Output of a DFT surrogate for known or invented materials (not simulated directly):

## RuAl on AlGaAs2(110)
ML-DFT (r2SCAN) results
interfacial energy γ: 1.03 J m-2

## Zr5Pb3 on CdS(000-1)
ML-DFT (r2SCAN) results
interfacial energy γ: -1.03 J m-2

## Co/GaN(000-1) interface
ML-DFT (r2SCAN) results
interfacial energy γ: 2.75 J m-2

## Co2B/Si(001) interface, with Ge segregated at the interface
ML-DFT (r2SCAN) results
interfacial energy γ: 0.83 J m-2

## Ni/AlGaAs2(110) interface
ML-DFT (r2SCAN) results
interfacial energy γ: 0.79 J m-2

## EuSi2/diamond(001) interface
ML-DFT (r2SCAN) results
interfacial energy γ: 3.90 J m-2

## ZrNi3/Si(001) interface
ML-DFT (r2SCAN) results
interfacial energy γ: 0.16 J m-2

## ZrRu2/Ge(001) interface
ML-DFT (r2SCAN) results
interfacial energy γ: 0.33 J m-2

## Ni2Ge/SiGe(110) interface
ML-DFT (r2SCAN) results
interfacial energy γ: 0.67 J m-2

## PdGa/CdSe(000-1) interface
ML-DFT (r2SCAN) results
interfacial energy γ: 0.87 J m-2

## CaAu5/ZnO(000-1) interface
ML-DFT (r2SCAN) results
interfacial energy γ: -0.28 J m-2

## ZrPd3/O-terminated diamond(111) interface
ML-DFT (r2SCAN) results
interfacial energy γ: -3.43 J m-2

## Sc2Pt/ZnTe(110) interface
ML-DFT (r2SCAN) results
interfacial energy γ: -0.14 J m-2

## Ba on β-Ga2O3(100)
ML-DFT (r2SCAN) results
interfacial energy γ: -4.15 J m-2

## RuB2 on Ga2AsSb(001)
ML-DFT (r2SCAN) results
interfacial energy γ: 1.35 J m-2

## FeNi on AlGaN2(0001)
ML-DFT (r2SCAN) results
interfacial energy γ: 2.76 J m-2

## NbSi2/BeTe(001) interface
ML-DFT (r2SCAN) results
interfacial energy γ: 1.62 J m-2

## Ti5Si3 on GaAs(001)
ML-DFT (r2SCAN) results
interfacial energy γ: 0.53 J m-2

## YCu5/Si(001) interface
ML-DFT (r2SCAN) results
interfacial energy γ: 0.36 J m-2

## TaC/3C-SiC(001) interface
ML-DFT (r2SCAN) results
interfacial energy γ: 2.37 J m-2

## CuZn/3C-SiC(110) interface
ML-DFT (r2SCAN) results
interfacial energy γ: 2.33 J m-2

## LaCu2/BeTe(110) interface
ML-DFT (r2SCAN) results
interfacial energy γ: -1.10 J m-2

## Zr on AlP(001)
ML-DFT (r2SCAN) results
interfacial energy γ: -0.99 J m-2

## LuSi on Ga2AsP(110)
ML-DFT (r2SCAN) results
interfacial energy γ: -0.25 J m-2